Approximate values from a learned model for known or invented materials (not simulated directly)

[ML-r2SCAN+rVV10 with HSE06 band edges] tetragonal HfSiS(001) contact on tetragonal NiSi3P4(100) (remark: this method failed a lab check): φBn = 0.4 eV
[ML-r2SCAN] amorphous As43Sb17Si7Te33 (remark: a learned potential made the glass): zero-frequency dielectric constant = 26
[ML-r2SCAN+rVV10] AuCl(001) surface (C2/m, #12): VBM depth below vacuum = 6.1 eV
[ML-HSE06+SOC] interface of In0.625Al0.25Ga0.125As with GaAs0.5Sb0.5, coherently strained to (001)-oriented GaAs (remark: this method failed a lab check): conduction band offset of GaAs0.5Sb0.5 with respect to In0.625Al0.25Ga0.125As = 0.4 eV
[ML-r2SCAN] InGaP2S8 (P222), (001) surface: VBM depth below vacuum = 6.3 eV
[ML-r2SCAN] Pd (Fm-3m, #225), dilute Cr dopant: heat of solution with respect to the pure elemental solute = -0.7 eV
[ML-HSE06+SOC] In0.375Ga0.625As0.375Sb0.625/In0.5Ga0.5As on InP(001) (remark: this method failed a lab check): conduction band offset of In0.5Ga0.5As with respect to In0.375Ga0.625As0.375Sb0.625 = -0.4 eV
[ML-r2SCAN with HSE06's shift] amorphous La35Si29Fe27Al9 oxide (remark: a learned potential made the glass; this method failed a lab check): estimated Tauc optical gap = 4.7 eV
[ML-r2SCAN] LiZn8Cu6 (R-3): compression modulus = 106 GPa
[ML-HSE06+SOC] interface of In0.0625Ga0.9375Sb with In0.8125Al0.125Ga0.0625As0.875Sb0.125, coherently strained to (001)-oriented GaSb (remark: this method failed a lab check): valence band offset of In0.0625Ga0.9375Sb with respect to In0.8125Al0.125Ga0.0625As0.875Sb0.125 = 0.5 eV
[ML-r2SCAN+rVV10] PtSe2Te3Y6 (C2/m, #12): estimated bandgap = 0.0 eV
[ML-r2SCAN] C2Cr4N3Nb2Ta3Ti (C2/m, #12): formation energy = -0.8 eV/atom
[ML-PBEsol+U] SrCaAsF (P4/nmm): εs = 15
[ML-r2SCAN] Dy6Ni2Pb (Immm, #71): formation energy = -0.4 eV/atom
[ML-r2SCAN+rVV10] bilayer SnCl2 (space group 164) (remark: this method failed a lab check): ideal work of separation = 0.25 J m⁻²
[ML-r2SCAN+rVV10] amorphous Hf46Co39Si15 oxide (remark: a learned potential made the glass): density (d) = 7.1 g/cm³
[ML-r2SCAN] K2MnO2 (P212121): estimated bandgap = 1.5 eV
[ML-r2SCAN+rVV10 with HSE06 band edges] tetragonal ThOSe(001)/cubic Lu2O3(100) stack, coincidence cell 2: valence band offset of ThOSe with respect to Lu2O3 = 1.8 eV
[ML-r2SCAN] InSe5Tb4Te2(001) surface (P4/nmm, #129): electron work function = 4.9 eV
[ML-r2SCAN] Hf5Si3 on Si(110), with segregated Ag: energy per unit interface area = 1.0 J m⁻²
[ML-r2SCAN] AsAuZn2(001) surface (P21/m, #11): surface energy σ = 0.5 J m⁻²
[ML-r2SCAN] Ca (Im-3m, #229), dilute Si dopant: heat of solution with respect to the pure elemental solute = -0.4 eV
[ML-r2SCAN] CuNiPtRh (Pc, #7): formation energy = -0.1 eV/atom
[ML-r2SCAN+rVV10] glassy Ba33Ge25As32Sb10 (remark: a learned potential made the glass): density (d) = 5.2 g/cm³